Predictions of a model fitted to DFT for known or invented materials.

According to ML-r²SCAN+rVV10 with HSE06 band edges, In(101) on BAs(110) (zinc blende structure) has a Schottky barrier Φ_n of 1.55 eV.
At the ML-r²SCAN+U and HSE06 level, CoFeMg14O16 (P4/mmm) shows an optical permittivity ε_opt of 3.18.
At the ML-DFT-r2SCAN level, CaO11V7 (Pn-3m) shows a formation enthalpy of -2.67 eV/atom.
At the ML-r²SCAN+U level, HfNiO6Pt (P42nm) (temp. 300 K) shows a monoisotopic lattice thermal conductivity of 6.6 W/m·K.